Approximate values: calculated results with some random noise added.

Question: For an Al0.125Ga0.875N/Al0.625Ga0.375N heterostructure, coherently strained to (0001)-oriented AlN (remark: this method failed a lab check: barrier for holes), what is the valence band lineup (first layer measured from the second layer) in approximate HSE06 with spin–orbit coupling? Answer: 0.43 eV.
As for the carbon–vacancy complex (C_{O}–V_{O}) in monoclinic ZrO2 (P21/c) (remark: C_O–v_O(+8) is lower with its parts further apart; the host may rearrange around C_O–v_O(+8); C_O–v_O(+8) may not be converged; C_O(+6) may not be converged), the binding energy of the complex for (C_{O}–V_{O})^{+8} formed from C_{O}^{+6} + V_{O}^{+2} (isolated defects minus complex) with approximate DFT-HSE06 comes out at -2.00 eV.
The table lists the approximate r2SCAN+rVV10 with HSE06 band edges conduction band lineup (film measured from the substrate) for the Ag3AsS4 (010) (Pmn21)/AlP (111)A (F-43m) interface as about -0.79 eV.
With the approximate r2SCAN (Ansatz, unrelaxed) functional, the electron Schottky barrier shift Δφ_Bn for substitutional In on Si site 1 (3 Ti and 3 Si neighbors) in layer 1 of the a-Ti0.50Si0.50/Si interface (sample 11) works out to 0.00 eV.
